Properties predicted by machine learning (not calculations).

Mg3Te2Se [Cc] | ML-HSE06 | predicted band gap 3.23 eV
Co2Ni8Au [C2/m] | ML-HSE06 | predicted band gap 0.00 eV
Cs2RbPaS4 [P2/m] | ML-HSE06 | predicted band gap 2.60 eV
TlInN2O7 [P-1] | ML-HSE06 | predicted band gap 4.88 eV
YCl3·6H2O [P2/c] | ML-HSE06 | predicted band gap 6.94 eV
BeCN2 [C2] | ML-HSE06 | predicted band gap 4.09 eV
CsBa2Sr2Be2H5S4 [C2/m] | ML-HSE06 | predicted band gap 3.56 eV
Sn2SiO4 [Cm] | ML-HSE06 | predicted band gap 2.35 eV
Ni3CuSe4 [P-43m] | ML-HSE06 | predicted band gap 0.00 eV
Ca2P2O7 [C2/m] | ML-HSE06 | predicted band gap 7.20 eV
Li4ZrCl8 [Pnma] | ML-HSE06 | predicted band gap 4.68 eV
Yb3Lu2W5Cl5O20 [P-1] | ML-HSE06 | predicted band gap 3.66 eV